{"compound": "IrLa6Se12", "space_group": "No. 148", "system": "T = 300 K", "method": "ML-r2SCAN", "κ_lat without phonon-isotope scattering [W m⁻¹ K⁻¹]": 1.3}
{"compound": "CoGe3", "space_group": "No. 139", "method": "ML-r2SCAN", "plasma energy [eV]": 4.4}
{"compound": "ordered ZnIr2Se3.5S0.5", "space_group": "No. 215", "system": "(221) slab, from the bulk band edges", "method": "ML-HSE06", "ionization potential (IP) [eV]": 5.7}
{"compound": "Ga3La5Ba", "space_group": "No. 14", "system": "La_i diffusion, path: the easiest", "method": "ML-r²SCAN on a learned potential's paths", "diffusion energy barrier [eV]": 0.4}
{"compound": "Ba3AsP2S2O4", "space_group": "No. 156", "method": "ML-r2SCAN", "bulk modulus [GPa]": 42}
{"compound": "hexagonal MgTe (11-20)/trigonal CaMg2As2 (10-11) heterojunction", "method": "ML-r²SCAN+rVV10 with HSE06 band edges", "valence band offset ΔEv (positive if lower in CaMg2As2) [eV]": -1.0}
{"compound": "MgGa2VF6", "space_group": "P-1", "method": "ML-r²SCAN+U", "bulk modulus [GPa]": 34}
{"compound": "C12H32Ag2CoO10", "space_group": "No. 2", "method": "ML-r²SCAN+rVV10", "E_form [eV/atom]": -0.5}
{"compound": "SnCu6CaGe", "space_group": "No. 2", "method": "ML-r2SCAN", "room-temperature resistivity [micro-ohm cm]": 17}
{"compound": "Ta2Bi24O41", "space_group": "No. 16", "system": "Ba-on-Ta substitution (Ba_Ta)", "method": "an ML model of the study of a defect (r²SCAN, against HSE06's band edges)", "remark": "further charges may be stable", "ΔEf of the defect at midgap under optimal growth conditions for its formation [eV]": 2.2}
{"compound": "cubic ScNiSb (100)/cubic Si (100) heterojunction, lattice match 3", "method": "ML-r²SCAN+rVV10 with HSE06 band edges", "valence band offset ΔEv (positive if lower in Si) [eV]": 0.4}
{"compound": "amorphous La41Zn34Bi25 oxide", "method": "ML-r²SCAN+rVV10", "remark": "a learned potential made the glass", "mass density (ρ) [g/cm^3]": 6.8}
{"compound": "crystalline MoZrC2 on a HfO2 substrate, with 2 O/nm² at the interface", "method": "ML-r2SCAN", "remark": "a learned potential made the glass", "work per unit area to separate the interface without relaxation [J m-2]": 3.4}
{"compound": "a-Ga0.56La0.44O1.5", "method": "an ML model of a learned potential", "mass density (ρ) [g/cm^3]": 5.2}
{"compound": "Tl2AcLi4K3O9", "space_group": "No. 4", "method": "ML-r2SCAN", "predicted energy band gap [eV]": 1.6}
{"compound": "a-In0.74Hf0.14Sc0.12O1.57", "method": "ML-r²SCAN+rVV10", "remark": "a learned potential made the glass", "Young's modulus [GPa]": 115}